Approximate values from a learned model for real and hypothetical materials (not calculations).

compound  symmetry  functional  formation energy per atom [eV/atom]
cubic TiAlRuGa  No. 216  ML-r2SCAN+rVV10  -0.56
monoclinic CaEu4ZnRe2O12  No. 14  ML-r2SCAN meta-GGA  -2.64
tetragonal SrLa3Al4TeW3  No. 123  ML-r2SCAN meta-GGA  -0.42
monoclinic UMo6Se4S4  No. 3  ML-r2SCAN meta-GGA  -0.87
orthorhombic LiSi2C5N  No. 44  ML-r2SCAN meta-GGA  -0.20
trigonal Li3AlS2  No. 156  ML-r2SCAN meta-GGA  -1.18
Li5ScO4  R-3c  ML-r2SCAN meta-GGA  -2.45
monoclinic C17H16O2  No. 4  ML-r2SCAN meta-GGA  -0.11